Surrogate-model predictions for materials that may not exist.

| formula | symmetry | case | method | median lifetime (heat carriers) [ps] |
|---|---|---|---|---|
| Ca2Cu(AsO4)2 | C2/m | at 300 K | ML-DFT (r2SCAN) | 2.1 |
| AgIn3P2Te2 | Fmmm, no. 69 | temperature: 300 K | ML-r²SCAN+rVV10 | 9 |
| SrTeO4 | P21 | at 300 K | ML-DFT (r2SCAN) | 6 |
| SnSrTe2 | P4/mmm, no. 123 | temperature: 300 K | ML-r²SCAN+rVV10 | 3.7 |
| AuMnO3 | P21/m, no. 11 | temperature: 300 K | ML-r²SCAN+U | 28 |
| AlBi2Ga2InO9 | P-1, no. 2 | temperature: 300 K | ML-DFT (r2SCAN) | 16 |
| O4S2W3 | P63/mmc, no. 194 | temperature: 300 K | ML-r²SCAN+rVV10 | 61 |
| IMg2P3 | C2/c, no. 15 | temperature: 300 K | ML-r²SCAN+rVV10 | 17 |
| KCl (muriate of potash) | Fm-3m, no. 225 | temperature: 300 K | ML-r²SCAN+rVV10 | 6 |
| Te7H36C21O8 | P-1, no. 2 | temperature: 300 K | ML-DFT (r2SCAN) | 8 |
| Ac2MgS9Sn3Ti | P21212, no. 18 | temperature: 300 K | ML-r²SCAN+rVV10 | 8 |
| B7Co3O13Pa | F-43c, no. 219 | temperature: 300 K | ML-r²SCAN+U | 16 |
| TeO3 (tellurium(VI) oxide) | P-1, no. 2 | temperature: 300 K | ML-DFT (r2SCAN) | 27 |
| BiInO6W | I212121, no. 24 | temperature: 300 K | ML-DFT (r2SCAN) | 5 |
| KBO2 (potassium metaborate) | R-3c, no. 167 | temperature: 300 K | ML-DFT (r2SCAN) | 2.0 |
| O6SbSrV | P-31c, no. 163 | temperature: 300 K | ML-DFT (r2SCAN) | 7 |